Ge2Se3S (Cm)
functional: ML-r2SCAN+rVV10 and r2SCAN
hole Fröhlich parameter αh: 0.9

rhombohedral LiYSe2 (lithium yttrium selenide) (R-3m)
functional: ML-r²SCAN
hole Fröhlich parameter αh: 2.3